Surrogate-model predictions for real and hypothetical materials:

At the ML-r2SCAN+rVV10 with HSE06 band edges level, CsF(100) grown on GaSb(100) shows a valence offset (film less substrate) of -4.98 eV. At the ML-r2SCAN+rVV10 with HSE06 band edges level, ilmenite-type CaSnO$_{3}$(10$\bar{1}$4) grown on WSe$_{2}$(0001) shows a valence offset (film less substrate) of -2.58 eV. According to ML-r2SCAN+rVV10 with HSE06 band edges, tetragonal GeO$_{2}$(110) grown on RbO(011), coincidence cell 2 has a valence offset (film less substrate) of -3.08 eV. According to ML-r2SCAN+rVV10 with HSE06 band edges, TlF$_{3}$(101) grown on cubic CdS(110) has a valence offset (film less substrate) of -3.23 eV.